According to ML-r2SCAN+rVV10, bilayer ThCrTe6 (remark: this method failed a lab check) has a work of separation of 0.36 J m-2.